Machine-learning estimates, not calculations

According to estimated r²SCAN+rVV10, the hexagonal Zr<sub>3</sub>Al<sub>3</sub>C<sub>5</sub>(0001)/cubic NdB<sub>6</sub>(111) interface has an interfacial work of separation of 2.2 J/m². At the estimated r²SCAN+rVV10 level, the CsCl-type YbPd(110)/cubic Cu<sub>3</sub>TaSe<sub>4</sub>(110) interface (remark: this method failed a lab check: work of separation) shows an interfacial work of separation of 1.6 J/m². At the estimated r²SCAN+rVV10 level, Pm-3m LaPb3(110) on Cmce BaB2Se6(001) (remark: this method failed a lab check: work of separation) shows an interfacial work of separation of 0.8 J/m². According to estimated r²SCAN+rVV10, Pnma TiSi(001) on P-3m1 Sb2Te(0001) has an interfacial work of separation of 1 J/m². At the estimated r²SCAN+rVV10 level, the orthorhombic V<sub>3</sub>B<sub>4</sub>(001)/tetragonal SnF<sub>4</sub>(001) interface (remark: this method failed a lab check: work of separation) shows an interfacial work of separation of 1.6 J/m². At the estimated r²SCAN+rVV10 level, the cubic CoSi(111)/antiperovskite Ti<sub>3</sub>InN(111) interface shows an interfacial work of separation of 4.5 J/m². At the estimated r²SCAN+rVV10 level, P4/mmm BaNb7O9(001) on P63/mmc Li3P(0001) (remark: this method failed a lab check: work of separation) shows an interfacial work of separation of 1.2 J/m². According to estimated r²SCAN+rVV10, the orthorhombic PtSi(011)/tetragonal Cu<sub>2</sub>CdGeSe<sub>4</sub>(103) interface (remark: this method failed a lab check: work of separation) has an interfacial work of separation of 1.1 J/m². According to estimated r²SCAN+rVV10, the tetragonal Nb<sub>3</sub>B<sub>2</sub>(111)/hexagonal Re(0001) interface has an interfacial work of separation of 5.3 J/m². At the estimated r²SCAN+rVV10 level, the antifluorite Rh<sub>2</sub>P(111)/cubic BeS(110) interface (remark: this method failed a lab check: work of separation) shows an interfacial work of separation of 0.9 J/m². At the estimated r²SCAN+rVV10 level, the cubic RuAl(100)/hexagonal CrSi<sub>2</sub>(10-10) interface (remark: this method failed a lab check: work of separation) shows an interfacial work of separation of 6.1 J/m². At the estimated r²SCAN+rVV10 level, the Ru(0001)–β-gallia-type Ga<sub>2</sub>O<sub>3</sub>(010) interface (remark: this method failed a lab check: a work of adhesion's change between two substrates) shows an interfacial work of separation of 2.3 J/m².